Within ML-r²SCAN, amorphous SiO2 with an In3W overlayer (remark: a learned potential made the glass; this method failed a lab check) is found to have a metal gate effective work function of 4.12 eV.